Neural-network predictions for materials that may not exist (not calculations):

Zr₂Rh on a Ge(001) substrate by ML-r²SCAN with HSE06 band edges (remark: this method failed a lab check) => electron barrier 0.42 eV